According to ML-PBE0, SrZn2O3 [Immm] (remark: without LO-TO splitting) has a highest optical phonon frequency at Γ of 582 cm⁻¹.